Properties predicted by machine learning:

[ML-r²SCAN+rVV10 with HSE06 band edges] In6S7(100)/Ca3SiO(100) junction: VBO (film − the substrate) = -0.70 eV
[ML-r²SCAN+rVV10 with HSE06 band edges] CaO(100)/BaSnO3(110) junction: VBO (film − the substrate) = 1.71 eV
[ML-r²SCAN+rVV10 with HSE06 band edges] KBr(110)/CaPtF6(01-12) junction: VBO (film − the substrate) = 1.44 eV
[ML-r²SCAN+rVV10 with HSE06 band edges] Ca4Sb2O(001)/InGaP2(112) [zincblende (110)] junction: VBO (film − the substrate) = 0.62 eV
[ML-r²SCAN+rVV10 with HSE06 band edges] P3121 GaPO4(10-10) on Ia-3 Sc2O3(100): VBO (film − the substrate) = -2.59 eV
[ML-r²SCAN+rVV10 with HSE06 band edges] Pnma TlAgTe(100) on Fdd2 HfF4(010): VBO (film − the substrate) = 6.91 eV
[ML-r²SCAN+rVV10 with HSE06 band edges] K2Te(111)/TiO2(101) [P42/mnm] junction: VBO (film − the substrate) = 2.16 eV
[ML-r²SCAN+rVV10 with HSE06 band edges] Fm-3m CaTe(100) on P63mc GaN(10-10): VBO (film − the substrate) = 1.35 eV
[ML-r²SCAN+rVV10 with HSE06 band edges] ZnGeN2(010)/RhF3(01-12) junction: VBO (film − the substrate) = 0.33 eV
[ML-r²SCAN+rVV10 with HSE06 band edges] Sb2Te2Se(0001)/Ta3N5(001) junction: VBO (film − the substrate) = 0.21 eV
[ML-r²SCAN+rVV10 with HSE06 band edges] SrAgP(0001)/BaMoO4(101) junction: VBO (film − the substrate) = 5.24 eV
[ML-r²SCAN+rVV10 with HSE06 band edges] AlP(110)/Bi4O7(010) junction: VBO (film − the substrate) = 0.44 eV
[ML-r²SCAN+rVV10 with HSE06 band edges] NaBr(100)/Al4C3(0001) junction: VBO (film − the substrate) = -2.40 eV
[ML-r²SCAN+rVV10 with HSE06 band edges] WS2(0001)/CuGaSe2(110) junction: VBO (film − the substrate) = 0.17 eV
[ML-r²SCAN+rVV10 with HSE06 band edges] SnS(100)/YScO3(001) junction: VBO (film − the substrate) = 2.33 eV
[ML-r²SCAN+rVV10 with HSE06 band edges] Sc2O2S(0001)/Cu2O(111) junction: VBO (film − the substrate) = -0.88 eV
[ML-r²SCAN+rVV10 with HSE06 band edges] Fd-3m Si(111) on P-3m1 La2O3(0001), fit 3: VBO (film − the substrate) = 2.95 eV
[ML-r²SCAN+rVV10 with HSE06 band edges] ZrOS(110)/AlAs(100) junction: VBO (film − the substrate) = -1.95 eV
[ML-r²SCAN+rVV10 with HSE06 band edges] R-3m RbYS2(0001) on I-42d SiO2(100), fit 2: VBO (film − the substrate) = 5.75 eV
[ML-r²SCAN+rVV10 with HSE06 band edges] I-42d CaGeN2(110) on Pmn21 Ag3PS4(010): VBO (film − the substrate) = -0.25 eV
[ML-r²SCAN+rVV10 with HSE06 band edges] Mg3NF3(100)/Si(100) junction, lattice match 3: VBO (film − the substrate) = -3.02 eV
[ML-r²SCAN+rVV10 with HSE06 band edges] Na2PtO2(001)/InN(0001)A junction: VBO (film − the substrate) = -0.37 eV
[ML-r²SCAN+rVV10 with HSE06 band edges] Na2S5(011)/cubic PbTiO3(100) junction: VBO (film − the substrate) = 0.73 eV
[ML-r²SCAN+rVV10 with HSE06 band edges] BaO(100)/ZnSe(100) junction: VBO (film − the substrate) = -0.84 eV
[ML-r²SCAN+rVV10 with HSE06 band edges] ZrSiO4(110)/GeSe(100) junction: VBO (film − the substrate) = -4.48 eV
[ML-r²SCAN+rVV10 with HSE06 band edges] Na2S(111)/RbHoO2(10-14) junction (remark: 4f levels left out): VBO (film − the substrate) = 0.30 eV
[ML-r²SCAN+rVV10 with HSE06 band edges] AgGaSe2(110)/WSe2(0001) junction: VBO (film − the substrate) = -0.75 eV
[ML-r²SCAN+rVV10 with HSE06 band edges] InAs(110)/Na3AgO2(001) junction: VBO (film − the substrate) = 0.16 eV
[ML-r²SCAN+rVV10 with HSE06 band edges] hexagonal MoS2(0001)/rhombohedral LaAlO3(01-12) junction: VBO (film − the substrate) = 0.35 eV
[ML-r²SCAN+rVV10 with HSE06 band edges] Pm-3m CsHgF3(110) on Pnma CsPbBr3(010): VBO (film − the substrate) = -1.89 eV
[ML-r²SCAN+rVV10 with HSE06 band edges] Ba2ZnO3(010)/SrF2(110) junction, lattice match 2: VBO (film − the substrate) = 4.26 eV
[ML-r²SCAN+rVV10 with HSE06 band edges] BaSnF6(01-12)/CuInTe2(001) junction: VBO (film − the substrate) = -5.93 eV